Crystal, Space group, Case, Functional, Result
CaZnAu₄O₈, Pma2, at 300 K, ML-r2SCAN, isotopically pure κph 6.6 W m⁻¹ K⁻¹
Be₂SiC₂, I4/mmm, temperature: 300, ML-r2SCAN, mean κ_lat at 300 K with no phonon–isotope scattering (r2SCAN phonon BTE) 73 W m⁻¹ K⁻¹
Mg₂W₃O₈, P6₃mc, temperature: 300, ML-r2SCAN, mean κ_lat at 300 K with no phonon–isotope scattering (r2SCAN phonon BTE) 19.1 W m⁻¹ K⁻¹
Ba₂Sr₃Sc₈Te₁₇, Pm, at 300 K, ML-r²SCAN+rVV10, isotopically pure κph 0.94 W m⁻¹ K⁻¹
InAgSnSeS₂, Cc, -, ML-r²SCAN+rVV10, mean κ_lat at 300 K with no phonon–isotope scattering (r2SCAN phonon BTE) 0.72 W m⁻¹ K⁻¹
Li2PbGeS3, P21, -, ML-r2SCAN, mean κ_lat at 300 K with no phonon–isotope scattering (r2SCAN phonon BTE) 1.09 W m⁻¹ K⁻¹
Ca3SrIrS6, C2/c, at 300 K, ML-r2SCAN, isotopically pure κph 1.41 W m⁻¹ K⁻¹
MgSnSbP, I212121, at 300 K, ML-r²SCAN+rVV10, isotopically pure κph 7.6 W m⁻¹ K⁻¹
SrCaZnO₃, P2₁2₁2₁, at 300 K, ML-r2SCAN, isotopically pure κph 2.95 W m⁻¹ K⁻¹
Ca2Si3Te2S4O8, P21/m, temperature: 300, ML-r2SCAN, mean κ_lat at 300 K with no phonon–isotope scattering (r2SCAN phonon BTE) 1.28 W m⁻¹ K⁻¹
BaSc2Sn2S8, P-1, -, ML-r²SCAN+rVV10, mean κ_lat at 300 K with no phonon–isotope scattering (r2SCAN phonon BTE) 1.38 W m⁻¹ K⁻¹
MnZnInGa3Se8, Cm, at 300 K, ML-r²SCAN+rVV10, isotopically pure κph 4.6 W m⁻¹ K⁻¹
KHfIn₃PbS₈, Cc, temperature: 300, ML-r²SCAN+rVV10, mean κ_lat at 300 K with no phonon–isotope scattering (r2SCAN phonon BTE) 0.56 W m⁻¹ K⁻¹
Li₂HgGeTeS₃, Cm, -, ML-r2SCAN, mean κ_lat at 300 K with no phonon–isotope scattering (r2SCAN phonon BTE) 1.40 W m⁻¹ K⁻¹
BaAl2O4, P21/m, -, ML-r2SCAN, mean κ_lat at 300 K with no phonon–isotope scattering (r2SCAN phonon BTE) 10.4 W m⁻¹ K⁻¹
Bi₂Te₃, Cc, -, ML-r²SCAN+rVV10, mean κ_lat at 300 K with no phonon–isotope scattering (r2SCAN phonon BTE) 1.02 W m⁻¹ K⁻¹